Properties predicted by machine learning (not calculations).

ML-r2SCAN predicts that a crystalline Ti<sub>3</sub>AlC<sub>4</sub>/a-HfO<sub>2</sub> stack (remark: a learned potential made the glass; this method failed a lab check) has an effective workfunction Φ<sub>eff</sub> of 3.52 eV.
ML-r2SCAN predicts that Zr2TiO6 in P-62m has an estimated bandgap energy of 2.59 eV.
ML-r2SCAN predicts that orthorhombic V<sub>3</sub>TaN in Pnma has a K<sub>0</sub> of 247 GPa.
ML-HSE06 predicts that Ni(Mo2H8Br2)(Mo2O4) in Pbam has an estimated bandgap energy of 2.32 eV.
ML-HSE06 predicts that monoclinic CsInCl<sub>4</sub> in C2/c has an estimated bandgap energy of 5.11 eV.
an ML model of a dielectric-dependent hybrid+SOC predicts that LaGa<sub>x</sub>Sc<sub>1−x</sub>O<sub>3</sub> (x = 0.75)/KTa<sub>x</sub>Nb<sub>1−x</sub>O<sub>3</sub> (x = 0.75), (001) orientation, at the in-plane lattice constant of BiScO<sub>3</sub> (remark: this method failed a lab check) has a conduction band discontinuity ΔE<sub>c</sub> (positive if higher in the second layer) of -2.84 eV.
ML-r2SCAN+rVV10 gives amorphous Ta67Ba18Bi15 oxide (remark: a learned potential made the glass) an E of 69 GPa.
ML-r2SCAN gives tetragonal Mg<sub>2</sub>CuAu<sub>4</sub> in I4/mmm a bare plasma frequency ω<sub>pl</sub> of 6.28 eV.
an ML model of the study of a defect (r2SCAN, against HSE06's band edges, with one trapped carrier's self-interaction removed) predicts that a F dopant on an O site in monoclinic GeNb<sub>2</sub>O<sub>6</sub> in Cc (remark: further charges may be stable) has a defect formation enthalpy at mid-gap E<sub>F</sub> under the growth conditions most favourable to the defect of -0.04 eV.
ML-r2SCAN+rVV10 gives the monoclinic Ir<sub>2</sub>SiO<sub>7</sub> (021) surface in P2 a specific surface energy of 1.64 J/m².
ML-r2SCAN+rVV10 predicts that La<sub>2</sub>O<sub>3</sub>/Nb<sub>2</sub>O<sub>5</sub>-doped TiO<sub>2</sub> glass (9.7 mol% La<sub>2</sub>O<sub>3</sub> and 4 mol% Nb<sub>2</sub>O<sub>5</sub>) (remark: a learned potential made the glass) has a mass density (ρ) of 4.53 g/cc.
ML-HSE06 gives a neutral Po-site vacancy in rhombohedral Be<sub>6</sub>Si<sub>3</sub>Po<sub>4</sub>Se<sub>8</sub> in R-3m (Po-rich chemical potentials) a formation energy E<sub>f</sub> of 1.94 eV.